Crystal; Functional; Remark; Young modulus [GPa]
amorphous In68Zn25Ge7 oxide; ML-r²SCAN+rVV10; a learned potential made the glass; 103
Zr0.68Si0.32O2 glass; ML-r²SCAN+rVV10; a learned potential made the glass; 110
amorphous Sr72La28 oxide; ML-r²SCAN+rVV10; a learned potential made the glass; 55
Hf0.64Ti0.36O2 glass; ML-r²SCAN+rVV10; a learned potential made the glass; 141
amorphous Si89Al11 oxynitride with 60% N; ML-r²SCAN+rVV10; a learned potential made the glass; 189
Ge0.54As0.25Se0.21 glass; ML-r²SCAN+rVV10; a learned potential made the glass; 47.5
amorphous Hf61Fe39 oxynitride with 39% N; ML-r²SCAN+rVV10; a learned potential made the glass; 144
amorphous W41Ba43Al16; ML-r2SCAN; "a learned potential made the glass; the modulus is about 15% above a fully relaxed glass's"; 29.4
Al0.32Ga0.12Se0.51S0.05 glass; ML-r²SCAN+rVV10; a learned potential made the glass; 45.1
amorphous Hf79Zr21 oxynitride with 65% N; ML-r²SCAN+rVV10; a learned potential made the glass; 164
amorphous Te77Ni23 oxide; ML-r²SCAN+rVV10; a learned potential made the glass; 47.6
amorphous Ta82Ag18 oxide; ML-r²SCAN+rVV10; a learned potential made the glass; 88
Zn0.6W0.28Zr0.12O1.68 glass; ML-r²SCAN+rVV10; a learned potential made the glass; 69
Ta0.38Co0.24B0.27N0.11 glass (3.048 g/cm3); ML-r²SCAN+rVV10; a learned potential made the glass; 392
amorphous Sb38Te34S28; ML-r²SCAN+rVV10; a learned potential made the glass; 20.6
glassy Y0.53Ta0.47; ML-r2SCAN; "a learned potential made the glass; the modulus is about 15% above a fully relaxed glass's"; 56
amorphous Hf50Ta34Si16 oxide; ML-r²SCAN+rVV10; a learned potential made the glass; 109
aluminum silicon oxynitride glass (Si/(Al+Si) = 0.41, N/(N+O) = 0.46); ML-r²SCAN+rVV10; a learned potential made the glass; 183
amorphous Si46Sn30Ti21In3 oxide; ML-r²SCAN+rVV10; a learned potential made the glass; 80
Fe0.54Si0.23B0.23 glass; ML-r2SCAN; "a learned potential made the glass; the modulus is about 15% above a fully relaxed glass's"; 194
amorphous Cu60Bi40 oxide; ML-r²SCAN+rVV10; a learned potential made the glass; 51.0
Zn0.53Ge0.23W0.2Ta0.04O1.69 glass; ML-r²SCAN+rVV10; a learned potential made the glass; 66
amorphous Si61Bi16P13Al10 oxide; ML-r²SCAN+rVV10; a learned potential made the glass; 57
As0.06Sb0.54Te0.11Se0.29 glass; ML-r²SCAN+rVV10; a learned potential made the glass; 24.7
glassy Ti0.63Mo0.37; ML-r2SCAN; "a learned potential made the glass; the modulus is about 15% above a fully relaxed glass's"; 104
amorphous La68Zr22Hf10 oxide; ML-r²SCAN+rVV10; a learned potential made the glass; 93
amorphous In73La27 oxide; ML-r²SCAN+rVV10; a learned potential made the glass; 95
Sr0.62Si0.29Ti0.09O1.38 glass; ML-r²SCAN+rVV10; a learned potential made the glass; 62
glassy Ca0.75B0.19P0.06; ML-r2SCAN; "a learned potential made the glass; the modulus is about 15% above a fully relaxed glass's"; 22.1
amorphous Al57Hf25Zr18 oxide; ML-r²SCAN+rVV10; a learned potential made the glass; 151
Hf0.32Nb0.32Ti0.21La0.15O2.085 glass; ML-r²SCAN+rVV10; a learned potential made the glass; 105
Fe0.46Co0.27Mo0.08N0.19 glass; ML-r2SCAN; "a learned potential made the glass; the modulus is about 15% above a fully relaxed glass's"; 155